Estimated by a model fitted to DFT

surrogate r2SCAN+rVV10 run on Be(10-11) [P63/mmc] with an YSi2(11-20) [P6/mmm] overlayer finished: work of separation W_sep = 1.81 J m⁻²
surrogate r2SCAN+rVV10 run on P-3m1 Ta2C(0001) on Pmmn Cu3Al(001) finished: work of separation W_sep = 4.23 J m⁻²